| Crystal | Symmetry | Case | Method | Result |
|---|---|---|---|---|
| P63/mmc Ti(0001) on P-3m1 La2O2S(0001) | - | - | ML-r2SCAN+rVV10 | interface dipole potential 2.70 eV |
| HfCu2Pt | Cmcm | - | ML-r2SCAN | reflectance at the dip minimum 48.2 % |
| Mg4CaO5 | I4/m | (1 1 0) facet | ML-r2SCAN+U | average surface stress (fxx + fyy)/2 (positive in tension) 2.01 N/m |
| LuAgSn | P-62m | - | ML-r2SCAN | luminous transmittance of a 10 nm thick film 21.2 % |